Task: estimate the ML-r²SCAN+rVV10 result for a dilute solid solution of ruthenium in Bi in R$\bar{3}$m, no. 166.
Answer: E$_{sol}$ relative to the pure solute element 2.4 eV